H₃La₂Sb [P3̄m1, no. 164] by ML-r²SCAN+rVV10 -> predicted energy band gap 0.88 eV
KNaGa2H8 [P6/mmm] by ML-r²SCAN -> predicted energy band gap 5.16 eV